1. amorphous SiO2/HfO2 with an oxide layer of 75% Ge and 25% Rb: ML-DFT-r2SCAN (remark: a learned potential made the glass; this method failed a lab check; the HfO2 is largely crystalline) shift in threshold voltage -0.700 V
2. IrHf3N (Cmcm): ML-r2SCAN, from the Fermi surface average plasma frequency ωp 3.13 eV